Estimated by a model fitted to DFT

{"compound": "wurtzite AlN", "space_group": "P63mc", "system": "substitutional Y on the Al sublattice beside a Se_N substitution", "method": "ML-estimated HSE06", "binding energy for E_F pinned at the conduction band's bottom [eV]": 0.32}
{"compound": "B4 ZnO", "system": "Al on Zn's site next to interstitial O", "method": "ML-estimated HSE06", "neutral complex dissociation energy [eV]": 0.15}
{"compound": "wurtzite GaN", "system": "hafnium atom occupying a gallium site beside hafnium replacing a gallium atom", "method": "ML-HSE06", "binding energy with the Fermi level at the conduction band's bottom [eV]": -0.17}
{"compound": "BN", "space_group": "F-43m", "system": "Ca_B-O_N pair", "method": "estimated HSE06", "remark": "shallow levels aren't counted", "ε(+1/0) above the valence band maximum [eV]": 0.45}
{"compound": "cuprite Cu2O", "system": "In on Cu's site next to In on Cu's site", "method": "estimated HSE06", "remark": "shallow levels aren't counted", "E_C − ε(+2/+1) [eV]": 1.29}
{"compound": "β-Ga2O3", "system": "one Si atom in place of a host Ga atom and Se substituting for O on neighbouring sites", "method": "ML-HSE06", "remark": "shallow levels aren't counted", "ε(+5/+3) above the valence band maximum [eV]": 0.5}
{"compound": "3C-SiC", "system": "complex of an extra Fe atom between lattice sites and Zn occupying one Si site at nearest-neighbour separation", "method": "ML-estimated HSE06", "binding energy (positive if they attract) (Zn_Si(0) + Fe_i(+2) → Zn_Si–Fe_i(+2)) [eV]": 2.3}
{"compound": "2H-MoS2", "system": "N interstitial paired with substitutional Si on the S site at nearest-neighbour distance", "method": "ML-predicted HSE06", "remark": "shallow levels aren't counted", "+1/0 level, VBM-referenced [eV]": 0.5}
{"compound": "TiO2", "system": "interstitial Pd atom in charge state +3, anatase", "method": "ML-HSE06", "long-range migration barrier [eV]": 1.26}
{"compound": "zinc-blende GaP", "system": "nearest-neighbor pair of Sr on the Ga site and substitutional P on the Ga sublattice", "method": "estimated HSE06", "remark": "shallow levels aren't counted", "thermodynamic charge transition level (0/-1) from the valence band [eV]": 1.59}
{"compound": "InGaZnO4", "system": "interstitial Bi atoms carrying total charge +1, ordered crystalline", "method": "ML-r2SCAN", "migration barrier [eV]": 1}
{"compound": "cubic Sc2O3", "system": "P at a site normally held by Sc in the first coordination shell of a single Sn atom replacing Sc", "method": "estimated HSE06", "binding energy evaluated at the conduction band's bottom [eV]": 0.03}